ML-DFT-r2SCAN predicts that NiPt2Al3 [P-3m1] has an interband ε2 (1.25 eV) of 5.76.
ML-DFT-r2SCAN predicts that Pt2Si3 [No. 14] has an interband ε2 (1.25 eV) of 21.3.
ML-r2SCAN+rVV10 predicts that Bi4O2S [R-3m] has an interband ε2 (1.25 eV) of 11.9.
ML-DFT-r2SCAN gives Ba2ScFe3As4 [P-4m2] an interband ε2 (1.25 eV) of 10.4.
ML-DFT-r2SCAN predicts that Ge3B3MoIrO [No. 63] has an interband ε2 (1.25 eV) of 12.3.
ML-DFT-r2SCAN predicts that Sr2Ga28Cu3Pd6Pt3Rh [No. 99] has an interband ε2 (1.25 eV) of 31.1.
ML-DFT-r2SCAN predicts that CeCu3Ga [No. 107] has an interband ε2 (1.25 eV) of 34.2.
ML-DFT-r2SCAN gives Ba2In3Ge2 [No. 12] an interband ε2 (1.25 eV) of 28.6.
ML-DFT-r2SCAN predicts that Cu12Zn3As [P4/mmm] has an interband ε2 (1.25 eV) of 20.6.
ML-DFT-r2SCAN gives Ti2NbPd8 [C2/m] an interband ε2 (1.25 eV) of 33.3.
ML-DFT-r2SCAN gives ScNb2Mn9 [No. 166] an interband ε2 (1.25 eV) of 38.1.
ML-DFT-r2SCAN predicts that BaIn4F12 [No. 229] has an interband ε2 (1.25 eV) of 0.290.
ML-DFT-r2SCAN predicts that NbCo2Rh [No. 123] has an interband ε2 (1.25 eV) of 26.3.
ML-DFT-r2SCAN predicts that CaGa2Ag7Au3 [I4/mmm] has an interband ε2 (1.25 eV) of 29.8.
ML-DFT-r2SCAN predicts that NdNi2Al3 [No. 191] has an interband ε2 (1.25 eV) of 15.5.
ML-DFT-r2SCAN predicts that Nb3WNO2 [Pmn21] has an interband ε2 (1.25 eV) of 27.4.
ML-DFT-r2SCAN gives Al6ZnP [I222] an interband ε2 (1.25 eV) of 57.6.
ML-r2SCAN+rVV10 predicts that La6AlSb2 [No. 189] has an interband ε2 (1.25 eV) of 25.7.
ML-DFT-r2SCAN predicts that BaMg6In2 [No. 11] has an interband ε2 (1.25 eV) of 42.5.
ML-DFT-r2SCAN predicts that SrGa4Ni2Mo3Pd2 [Cm] has an interband ε2 (1.25 eV) of 33.9.
ML-DFT-r2SCAN predicts that Ba2ScPd3As4 [No. 115] has an interband ε2 (1.25 eV) of 9.8.
ML-r2SCAN+rVV10 predicts that Sr3CeSe4 [No. 139] has an interband ε2 (1.25 eV) of 1.36.
ML-DFT-r2SCAN predicts that Cu7Si7Ir6Pb3 [I4/mmm] has an interband ε2 (1.25 eV) of 27.2.
ML-DFT-r2SCAN predicts that HfNiPdZn [No. 119] has an interband ε2 (1.25 eV) of 28.3.